Wherever a method is named below, the value is a machine-learned estimate of what it would give, not a calculation or measurement. Some random noise has been added.

The short answer is that the ML-predicted HSE06 binding energy (positive if they attract) (between neutral defects) for Re on Si's site next to W on Si's site in zinc-blende SiGe (F-43m, an ordered alloy) is 0.9 eV.
Going by ML-predicted r2SCAN, the minimum segregation energy (interface minus semiconductor interior, at the most favourable site) for the ScNiSi/Si (111) heterointerface hosting the nitrogen interstitial (remark: an idealized interface) should be about -1.9 eV.
ML-predicted r2SCAN predicts the energy of segregation (dopant at the optimal interface site minus dopant in the semiconductor) for the Yb3Ge5/Ge (100) heterointerface hosting gallium at a site normally held by Ge (remark: an idealized interface) to be about -0.6 eV.
[ML-predicted r2SCAN] The segregation energy (dopant energy at the best interface site minus that inside the semiconductor) for the silver interstitial at the boundary between Si (110) and a film of Zn (remark: an idealized interface) is -1.52 eV.
In ML-predicted HSE06, the Eb (neutral defects, positive means attraction) associated with the Co-La pair (Co_Si–La_Ge) in zinc-blende Si0.5Ge0.5 (F-43m, #216, chemically ordered alloy) is 1.32 eV.
The segregation energy (energy change on moving the dopant from inside the semiconductor to its most stable interface site) for one aluminum atom in place of a host Si atom at the interface that Si (100) forms with Cd (remark: an idealized interface), according to ML-predicted r2SCAN, is about -1.0 eV.
The binding energy (positive if they attract) (between neutral defects) that ML-predicted HSE06 assigns to the vacancy-Li pair (Vac_La–Liᵢ) in A-La₂O₃ is 5.33 eV.
In this work, the pairing energy for neutral pair from neutral constituents (> 0 is attractive) for a pair made of a Nb interstitial defect and substitutional Cr on the Al site (Nb_i–Cr_Al) in corundum (Al2O3) at the ML-predicted HSE06 level is 3.9 eV.
Method: ML-predicted HSE06; property: binding energy for neutral pair from neutral constituents (positive = bound); structure: the (Co_i–Cl_O) defect complex in rutile SnO2 (P4_2/mnm); value: about -0.7 eV.
